# Neural-network predictions for possibly hypothetical materials (not first-principles results)

Formula & Space group & Functional & Reflectivity (550 nm) [%] \\
\hline
HoRhSn & P6̄2m & ML-DFT (r2SCAN) & 47.3 \\
Pt4C2Bi3 & C2/m & ML-DFT (r2SCAN) & 52.9 \\